Values estimated by a neural network.

We ran ML-r2SCAN+rVV10 on Pnna GeAsSe(001) on Fm-3m SrSe(100), fit 2 (remark: this method failed a lab check) and found that its ideal work of separation is 0.30 J m⁻². We ran ML-r2SCAN+rVV10 on a MgAl₂O₄ (100)/CaZrO₃ (010) stack (remark: this method failed a lab check) and found that its ideal work of separation is 2.59 J m⁻². When a ZrN (100)/RuO₂ (110) stack, coincidence cell 2 is calculated with ML-r2SCAN+rVV10 (remark: this method failed a lab check), the ideal work of separation is 3.46 J m⁻². When a β-MoTe₂ (001)/MnAl (001) stack is calculated with ML-r2SCAN+rVV10 (remark: this method failed a lab check), the ideal work of separation is 1.38 J m⁻². We ran ML-r2SCAN+rVV10 on a ZrS₃ (001)/Bi₂S₃ (100) stack (remark: this method failed a lab check) and found that its ideal work of separation is 0.27 J m⁻². When a rhombohedral GeTe (112̄0)/MgSiAs₂ (001) stack is calculated with ML-r2SCAN+rVV10 (remark: this method failed a lab check), the ideal work of separation is 0.98 J m⁻². We ran ML-r2SCAN+rVV10 on an InTe (111)/Sr₄P₂O (101) stack, coincidence cell 2 (remark: this method failed a lab check) and found that its ideal work of separation is 1.09 J m⁻². We ran ML-r2SCAN+rVV10 on an Ag₂F (101̄0)/Li₃TaO₄ (001) stack (remark: this method failed a lab check) and found that its ideal work of separation is 1.24 J m⁻². When a trigonal La₂O₃ (0001)/Li₂CN₂ (101) stack is calculated with ML-r2SCAN+rVV10 (remark: this method failed a lab check), the ideal work of separation is 0.83 J m⁻². We ran ML-r2SCAN+rVV10 on a NiAl (111)/Co₂FeAl (100) stack (remark: this method failed a lab check) and found that its ideal work of separation is 5.00 J m⁻². When a SiTe₂ (101̄0)/Cu₂GeTe₃ (010) stack is calculated with ML-r2SCAN+rVV10 (remark: this method failed a lab check), the ideal work of separation is 0.37 J m⁻². When P6/mmm MgB2(0001) on P21/c Ba2Bi2O5(100) is calculated with ML-r2SCAN+rVV10 (remark: this method failed a lab check), the ideal work of separation is 1.65 J m⁻². We ran ML-r2SCAN+rVV10 on a Ru₂Si (100)/HgCdTe₂ (112) [zincblende (110)] stack (remark: this method failed a lab check) and found that its ideal work of separation is 2.26 J m⁻². We ran ML-r2SCAN+rVV10 on a W₅Si₃ (101)/TiS₂ (0001) stack (remark: this method failed a lab check) and found that its ideal work of separation is 1.78 J m⁻². When an AlInAs₂ (100) [zincblende (110)]/SrSi₆N₈ (010) stack is calculated with ML-r2SCAN+rVV10 (remark: this method failed a lab check), the ideal work of separation is 1.61 J m⁻². When a MgBr₂ (0001)/KNdTe₂ (101̄4) stack is calculated with ML-r2SCAN+rVV10 (remark: this method failed a lab check), the ideal work of separation is 0.19 J m⁻². When a CaMoO₄ (112)/GaAs (110) stack is calculated with ML-r2SCAN+rVV10 (remark: this method failed a lab check), the ideal work of separation is 0.59 J m⁻². We ran ML-r2SCAN+rVV10 on Fd-3m ZnRh2O4(111) on R-3 CaSnO3(0001) (remark: this method failed a lab check) and found that its ideal work of separation is 2.34 J m⁻². We ran ML-r2SCAN+rVV10 on a TiGa₃ (112)/NdZn (110) stack (remark: this method failed a lab check) and found that its ideal work of separation is 2.37 J m⁻². We ran ML-r2SCAN+rVV10 on a Rb₂O (111)/CaF₂ (111) stack (remark: this method failed a lab check) and found that its ideal work of separation is 0.18 J m⁻². We ran ML-r2SCAN+rVV10 on Fm-3m NaCl(100) on I-4 BAsO4(100) (remark: this method failed a lab check) and found that its ideal work of separation is 0.14 J m⁻². When a PtCoO₂ (011̄2)/tetragonal YSi₂ (001) stack is calculated with ML-r2SCAN+rVV10 (remark: this method failed a lab check), the ideal work of separation is 2.63 J m⁻². We ran ML-r2SCAN+rVV10 on a Pr₂O₂S (011̄1)/Ge (111) stack (remark: this method failed a lab check) and found that its ideal work of separation is 0.95 J m⁻². We ran ML-r2SCAN+rVV10 on a ZnSiO₃ (100)/Tm (0001) stack, coincidence cell 2 (remark: this method failed a lab check) and found that its ideal work of separation is 3.35 J m⁻².